Estimated by a model fitted to DFT

ML-predicted HSE06 gives the B_Sc-C_O pair in bixbyite Sc2O3 (remark: shallow levels aren't counted) a +2/0 ionization level above the VBM of 3.64 eV.
ML-estimated HSE06 predicts that Ca on Al's site next to interstitial O in α-Al2O3 (remark: shallow levels aren't counted) has a transition level above valence band (-1/-3) of 4.65 eV.
estimated HSE06 gives the nearest-neighbour configuration of interstitial Mn and a single Lu atom replacing In in cubic InP [F-43m] (remark: shallow levels aren't counted) a transition level above valence band (+2/+1) of 0.51 eV.
surrogate HSE06 predicts that substitutional Ag on the Si site adjacent to the Sb-on-Si substitution in diamond cubic Si [Fd-3m] (remark: shallow levels aren't counted) has a location of ε(0/-1) above the valence band edge of 0.79 eV.
ML-estimated HSE06 predicts that substitutional boron on the aluminum sublattice paired with iron substituting for aluminum in wurtzite AlN (remark: shallow levels aren't counted) has a thermodynamic +1/0 level above the valence band of 0.71 eV.
ML-HSE06 predicts that the Ni interstitial paired with a single Ca atom replacing Zr at nearest-neighbour distance in m-ZrO2 (remark: shallow levels aren't counted) has a location of ε(0/-1) above the valence band edge of 2.67 eV.
ML-predicted HSE06 predicts that substitutional La on the In site and C substituting for O side by side in bixbyite In2O3 (remark: shallow levels aren't counted) has a transition level for +4/+2 relative to the VBM of 2.21 eV.
ML-HSE06 gives the C_i defect paired with substitutional B on the Si site at nearest-neighbour distance in alpha-quartz SiO2 [P3221] (remark: shallow levels aren't counted) a transition level for 0/-1 relative to the VBM of 5.36 eV.
estimated HSE06 predicts that Zn on the Be sublattice directly beside Nb occupying one Be site in wurtzite BeO (remark: shallow levels aren't counted) has a thermodynamic +1/0 level above the valence band of 6.5 eV.
ML-predicted HSE06 predicts that the 1NN complex of the Re_Zr substitutional defect with the Mg-on-Hf substitution in Hf0.5Zr0.5O2 in hafnia's polar orthorhombic form, with Hf and Zr in alternate (001) planes (remark: shallow levels aren't counted) has a ε(+1/0) − E_V of 2.83 eV.
ML-HSE06 gives the nearest-neighbour configuration of the H_i defect and substitutional Lu on the Mg site in rock-salt MgO (remark: shallow levels aren't counted) a +2/0 ionization level above the VBM of 4.07 eV.
estimated HSE06 gives the nearest-neighbour pair of one P atom in place of a host Hf atom and substitutional W on the Hf site in monoclinic HfO2 [P21/c] (remark: shallow levels aren't counted) a transition level above valence band (+2/+1) of 3.56 eV.
ML-estimated HSE06 gives the Fe_In-Ta_Ga complex in InGaZnO4 [P2/m] (an ordered alloy) (remark: shallow levels aren't counted) a +2/+1 charge-state transition energy above the VBM of 1.88 eV.
ML-HSE06 gives the B_C-N_i complex in 4H-SiC (remark: shallow levels aren't counted) a location of ε(+2/+1) above the valence band edge of 0.99 eV.
ML-HSE06 gives a complex of an As_Sn substitution and an extra, interstitial H atom in rutile SnO2 (remark: shallow levels aren't counted) a thermodynamic +2/0 level above the valence band of 2.1 eV.
ML-HSE06 predicts that the 1NN complex of the Sc-on-La substitution with Ge substituting for La in A-type La2O3 (remark: shallow levels aren't counted) has a position of the +1/-1 level above the VBM of 3.45 eV.
ML-estimated HSE predicts that a vanadium interstitial adjacent to a P atom occupying a Si lattice site in zinc-blende SiGe (alloy with ordered site occupancy) (remark: shallow levels aren't counted) has a trap level E_t − E_v (+1/+2) of 0.47 eV.
ML-predicted HSE06 predicts that the C_Si-Ga_Si pair in beta-Si3N4 (remark: shallow levels aren't counted) has a 0/-1 ionization level above the VBM of 1.24 eV.
ML-estimated HSE06 predicts that a complex of an extra H atom between lattice sites and the Zn_W substitutional defect at nearest-neighbour separation in 2H-WSe2 [P63/mmc] (remark: shallow levels aren't counted) has a ε(0/-1) referenced to the valence band edge of 0.22 eV.
ML-estimated HSE06 gives C substituting for S adjacent to Ga occupying one Zn site in zinc-blende ZnS (remark: shallow levels aren't counted) a 0/-1 charge-state transition energy above the VBM of 1.08 eV.
ML-predicted HSE06 gives Ag on Mo's site next to Ca on Mo's site in bulk 2H-MoS2 (remark: shallow levels aren't counted) a thermodynamic -2/-3 level above the valence band of 1.26 eV.
ML-HSE06 predicts that one K atom in an interstitial position with Li on the Ti sublattice as its nearest neighbour in tetragonal SrTiO3 (remark: shallow levels aren't counted) has a transition level above valence band (0/-2) of 1.02 eV.
ML-HSE06 gives La on B's site next to interstitial Ni in BN [F-43m] (remark: shallow levels aren't counted) a -1/-2 thermodynamic level (from VBM) of 5.47 eV.
surrogate HSE06 predicts that C on the O sublattice paired with Mo occupying one Ga site at nearest-neighbour distance in beta-Ga2O3 (remark: shallow levels aren't counted) has a location of ε(0/-1) above the valence band edge of 3.49 eV.